Estimates for ideal, clean interfaces

P4/mmm MnIr(101) on Cmce P(010) / surrogate r²SCAN+rVV10 (remark: this method failed a lab check: work of separation) / work of separation (WoS) 2.04 J/m²
Pd<sub>3</sub>Te<sub>2</sub>(010)/MoP(10-11) interface / surrogate r²SCAN+rVV10 / work of separation (WoS) 2.4 J/m²
TiSi<sub>2</sub>(010) [Cmcm]/BaSnO<sub>3</sub>(100) interface / surrogate r²SCAN+rVV10 (remark: this method failed a lab check: work of separation) / work of separation (WoS) 2.4 J/m²
PaIr<sub>3</sub>(110)/WC(10-10) interface / surrogate r²SCAN+rVV10 / work of separation (WoS) 4.88 J/m²
Nb<sub>3</sub>Pt(100)/KLaO<sub>2</sub>(10-14) interface / surrogate r²SCAN+rVV10 (remark: this method failed a lab check: work of separation) / work of separation (WoS) 1.64 J/m²
R-3c Ga2O3(10-11) on Pnma SrCaSn(100) / surrogate r²SCAN+rVV10 / work of separation (WoS) 2.25 J/m²
BaNbO<sub>3</sub>(100)/orthorhombic BaTiO<sub>3</sub>(100) interface / surrogate r²SCAN+rVV10 (remark: this method failed a lab check: work of separation) / work of separation (WoS) 3.06 J/m²
Cu<sub>15</sub>Si<sub>4</sub>(110)/Zr(10-10) interface / surrogate r²SCAN+rVV10 / work of separation (WoS) 3.67 J/m²
LaRh(001)/ZrTe<sub>2</sub>(0001) interface / surrogate r²SCAN+rVV10 / work of separation (WoS) 1.31 J/m²
Cu(111)/BaZnOS(110) interface / surrogate r²SCAN+rVV10 (remark: this method failed a lab check: work of separation) / work of separation (WoS) 1.35 J/m²
I-42d CuBS2(110) on I-42d CdSiAs2(110) / surrogate r²SCAN+rVV10 / work of separation (WoS) 0.34 J/m²
Pt<sub>2</sub>Si(101)/NaRhO<sub>2</sub>(0001) interface / surrogate r²SCAN+rVV10 (remark: this method failed a lab check: work of separation) / work of separation (WoS) 1.11 J/m²
NaF(100)/In<sub>2</sub>Ge<sub>2</sub>O<sub>7</sub>(010) interface / surrogate r²SCAN+rVV10 / work of separation (WoS) 0.79 J/m²
Pm-3m CsHgF3(100) on P-3m1 BaMg2Sb2(10-11) / surrogate r²SCAN+rVV10 / work of separation (WoS) 2.26 J/m²
Ti<sub>3</sub>AlN(100)/Ba<sub>2</sub>BiSbO<sub>6</sub>(01-12) interface / surrogate r²SCAN+rVV10 (remark: this method failed a lab check: work of separation) / work of separation (WoS) 1.32 J/m²
Ir(111)/MoSi<sub>2</sub>(110) / surrogate r²SCAN+rVV10 (remark: this method has passed no lab check, and failed one on pairs that react) / interfacial cleavage energy 4.63 J/m²
Pnma Nb2C(100) on Pnma Sr2Si(100) / surrogate r²SCAN+rVV10 (remark: this method failed a lab check: work of separation) / work of separation (WoS) 1.94 J/m²
LuS(100)/NaErS<sub>2</sub>(10-14) interface / surrogate r²SCAN+rVV10 (remark: this method failed a lab check: work of separation) / work of separation (WoS) 0.91 J/m²
Au(111)/hexagonal NbN(10-10) interface / surrogate r²SCAN+rVV10 / work of separation (WoS) 1.16 J/m²
Cmcm YGe3(001) on Pm-3m KZnF3(100) / surrogate r²SCAN+rVV10 (remark: this method failed a lab check: work of separation) / work of separation (WoS) 1.03 J/m²
Ir(111)/Ta<sub>2</sub>O<sub>5</sub>(100) / surrogate r²SCAN+rVV10 (remark: this method failed a lab check: a work of adhesion's change between two substrates) / interfacial cleavage energy 1.11 J/m²
MgPd(100)/BP(110) interface / surrogate r²SCAN+rVV10 (remark: this method failed a lab check: work of separation) / work of separation (WoS) 2.47 J/m²
perovskite CaSnO<sub>3</sub>(001)/LaScO<sub>3</sub>(100) interface / surrogate r²SCAN+rVV10 / work of separation (WoS) 2.99 J/m²
Fm-3m NiO(100) on P42/mnm SnO2(110) / surrogate r²SCAN+rVV10 / work of separation (WoS) 1.44 J/m²